Approximate values from a learned model for materials that may not exist

Calculations on FrK3Rb2V2S8 in P1, #1 with ML-r2SCAN+rVV10 yield a m_h* (∥ c) of 6.0 m_0.
With ML-r2SCAN+rVV10, we obtain for vanadium(V) oxyfluoride in P-42_1m, #113 a m_h* (∥ c) of 9.5 m_0.
With ML-DFT (r2SCAN), we obtain for cesium cyanide in Pmmn, #59 a m_h* (∥ c) of 6.9 m_0.
With ML-r2SCAN+rVV10, we obtain for Ba2Al5Zn2CuSe12 in I-42d, #122 a m_h* (∥ c) of 3.8 m_0.
Calculations on CsY2Be2Co2H17 in P2_1/c, #14 with ML-DFT (r2SCAN) yield a m_h* (∥ c) of 16.3 m_0.
With ML-r2SCAN+U, we obtain for InPtF5 in Immm a m_h* (∥ c) of 3.1 m_0.
Calculations on HoScO2S in P4mm, #99 with ML-DFT (r2SCAN) yield a m_h* (∥ c) of 4.7 m_0.
Calculations on VBrCl in Pma2, #28 with ML-r2SCAN+U+rVV10 yield a m_h* (∥ c) of 23.7 m_0.
With ML-DFT (r2SCAN), we obtain for Sr2ZnSe3 in Pm, #6 a m_h* (∥ c) of 1.07 m_0.
With ML-r2SCAN+U, we obtain for LiSr2CrF8 in Cmmm, #65 a m_h* (∥ c) of 18.7 m_0.
Calculations on strontium aluminate in Pmmn, #59 with ML-r2SCAN+U yield a m_h* (∥ c) of 3.1 m_0.
Calculations on BiCoO3 in P3m1 with ML-DFT (r2SCAN) yield a m_h* (∥ c) of 3.4 m_0.
Calculations on YbLuAl2O6 in Pm, #6 with ML-DFT (r2SCAN) yield a m_h* (∥ c) of 6.2 m_0.
Calculations on Li2CdSiSe4 in Pnma, #62 with ML-DFT (r2SCAN) yield a m_h* (∥ c) of 1.97 m_0.
With ML-r2SCAN+rVV10, we obtain for K8Tl2In4I13Br in I-4, #82 a m_h* (∥ c) of 1.40 m_0.
Calculations on InO(OH) in Pnma with ML-DFT (r2SCAN) yield a m_h* (∥ c) of 4.2 m_0.
With ML-DFT (r2SCAN), we obtain for Tutton's salt K2Zn(SO4)2·6H2O a m_h* (∥ c) of 12.7 m_0.
Calculations on Cu2SnSiS4 in Pmn2_1, #31 with ML-DFT (r2SCAN) yield a m_h* (∥ c) of 1.34 m_0.
Calculations on potassium ozonide in I4/mcm, #140 with ML-DFT (r2SCAN) yield a m_h* (∥ c) of 19.9 m_0.
With ML-DFT (r2SCAN), we obtain for RbAg2AsO4 in Pbcn, #60 a m_h* (∥ c) of 2.09 m_0.
With ML-DFT (r2SCAN), we obtain for Sr2SiO4 in Fddd a m_h* (∥ c) of 3.5 m_0.
Calculations on N2O2Cl2 in Pbca, #61 with ML-r2SCAN+rVV10 yield a m_h* (∥ c) of 7.2 m_0.
Calculations on Y2GeCl2 in P-3m1, #164 with ML-r2SCAN+rVV10 yield a m_h* (∥ c) of 17.7 m_0.
Calculations on Sc2SnO5 in Cmcm with ML-DFT (r2SCAN) yield a m_h* (∥ c) of 1.64 m_0.
Calculations on C12H12BrPS in P-1, #2 with ML-r2SCAN+rVV10 yield a m_h* (∥ c) of 5.0 m_0.
Calculations on Sr3(BH4)3(BO3) in Cmc2_1, #36 with ML-DFT (r2SCAN) yield a m_h* (∥ c) of 2.81 m_0.
Calculations on SrCu2S2 in I4_1/amd, #141 with ML-DFT (r2SCAN) yield a m_h* (∥ c) of 1.55 m_0.
With ML-r2SCAN+rVV10, we obtain for K4Mg3H10 in I4/mmm a m_h* (∥ c) of 4.2 m_0.
Calculations on Cs3KAlH7Au in P-1, #2 with ML-DFT (r2SCAN) yield a m_h* (∥ c) of 1.54 m_0.
With ML-r2SCAN+rVV10, we obtain for In4Se3 in Pnnm a m_h* (∥ c) of 0.36 m_0.
Calculations on Ba2InBiS5 in Cmc2_1, #36 with ML-r2SCAN+rVV10 yield a m_h* (∥ c) of 0.88 m_0.
With ML-r2SCAN+rVV10, we obtain for Zn2H8B2F6NaNO in Cmcm, #63 a m_h* (∥ c) of 3.6 m_0.